# Predictions of a model fitted to DFT for materials that may not exist (not first-principles results)

Within ML-DFT-r2SCAN, zirconium dissolved at low concentration in tetragonal aluminum (Al) [#139] is found to have a heat of solution from its element of -1.42 eV.

Within ML-DFT-r2SCAN, Zn2PdAl3 [Fmmm] is found to have an estimated band gap of 0.00 eV.

Within ML-r2SCAN+rVV10 with HSE06 band edges, the Na<sub>2</sub>Te(111)/MgBe<sub>2</sub>N<sub>2</sub>(0001) heterojunction is found to have a valence offset (film less substrate) of 0.59 eV.

Within ML-DFT-r2SCAN, Ba6Mg4Ga7Cu [Pmmn] is found to have a formation energy of -0.36 eV per atom.

A vacancy on the O sublattice (V<sub>O</sub>) in monoclinic Sr<sub>2</sub>MnSi<sub>2</sub>O<sub>7</sub> [#15] (at the defect's most favorable μ limit) was studied in ML-r2SCAN with HSE06 band edges (remark: further charges may be stable), where its formation energy with Fermi level in mid gap equals 1.65 eV.

Within ML-DFT-HSE06, a Cu-on-Sc substitution (Cu<sub>Sc</sub>) in orthorhombic Sr<sub>2</sub>ScGaO<sub>5</sub> [#46] (remark: further charges may be stable) is found to have a transition level above valence band (0/-1) of 1.50 eV.

Within ML-DFT-r2SCAN, orthorhombic HfAg<sub>2</sub>PtPb<sub>6</sub> [#69] is found to have a plasma frequency of 3.88 eV.

hexagonal Mg<sub>3</sub>Bi<sub>12</sub>Te<sub>7</sub>Se<sub>14</sub> [#194] was studied in ML-DFT-r2SCAN, where its shear modulus equals 16.2 GPa.

Within ML-DFT-r2SCAN, Fe2AuAl [P4mm] (remark: without LO-TO splitting) is found to have a highest zone-center phonon of 320 cm⁻¹.

an YNi<sub>2</sub>(111) contact on K<sub>2</sub>Te(110), fit 2 was studied in ML-r2SCAN+rVV10 with HSE06 band edges (remark: this method failed a lab check), where its electron barrier equals 0.38 eV.

An As self-interstitial (As<sub>i</sub>) in orthorhombic Cs<sub>2</sub>As<sub>3</sub> [#69] was studied in ML-DFT-HSE06 (remark: further charges may be stable), where its transition level above valence band (+1/0) equals 0.19 eV.

Y<sub>0.64</sub>Ta<sub>0.2</sub>Zr<sub>0.16</sub>O<sub>1.78</sub> glass was studied in ML-r2SCAN+rVV10 (remark: a learned potential made the glass), where its formation energy equals -3.68 eV/atom.

Within ML-r2SCAN with HSE06 band edges, Na on Ca's site in CaThGe2O7 [C2] (in the growth that favours it most) (remark: further charges may be stable) is found to have a formation energy with Fermi level in mid gap of 0.24 eV.

rhombohedral InRuF<sub>6</sub> [#148] was studied in ML-DFT-r2SCAN, where its hole mass equals 19.1 m_e.

a film of BP(110) on MgAu(111) was studied in ML-r2SCAN+rVV10 (remark: this method failed a lab check), where its work of separation equals 1.68 J/m².

Within ML-r2SCAN+rVV10, a film of HoNiSb(110) on Zr<sub>2</sub>Si(101) (remark: this method failed a lab check) is found to have a work of separation of 2.62 J/m².